Estimated by a model fitted to DFT

| Crystal | Method | Work of separation [J/m²] |
|---|---|---|
| orthorhombic AgCuS(010) with a rhombohedral NaInS2(10-14) overlayer | ML-predicted r2SCAN+rVV10 | 0.6 |